Compound & Theory & Result \\
\hline
C2/c LaNbO4(22-1) on F-43m ZnSe(111)A & ML-r2SCAN+rVV10 with HSE06 band edges & conduction band offset Ec(LaNbO4) − Ec(ZnSe) 0.18 eV \\
hexagonal WSe2 (0001)/tetragonal SnO (001) junction & ML-r2SCAN+rVV10 with HSE06 band edges & conduction band offset Ec(WSe2) − Ec(SnO) 0.59 eV \\
rhombohedral Bi2Te2S (0001)/cubic La2Zr2O7 (110) junction, lattice match 2 & ML-r2SCAN+rVV10 with HSE06 band edges & conduction band offset Ec(Bi2Te2S) − Ec(La2Zr2O7) -3.97 eV \\
cubic SrTiO3 (100)/hexagonal MoTe2 (0001) junction & ML-r2SCAN+rVV10 with HSE06 band edges & conduction band offset Ec(SrTiO3) − Ec(MoTe2) 0.63 eV \\